Rough figures, taken from calculations and perturbed at random

## monoclinic HfO2, V_Hf vacancy beside W on the Hf site
approximate HSE06 results
remark: W_Hf–v_Hf(-4) may not be converged; W_Hf–v_Hf can rearrange into a lower defect; some electrons of W_Hf(-3) may be the host's own; v_Hf(-4) may not be converged
binding energy with the Fermi level at the conduction band's bottom: -0.66 eV

## hafnon, HfSiO4, F on O's site next to Si on Hf's site
approximate HSE06 results
energy lowering upon pairing, F_O(+1) + Si_Hf(+1) → F_O–Si_Hf(+2): 0.46 eV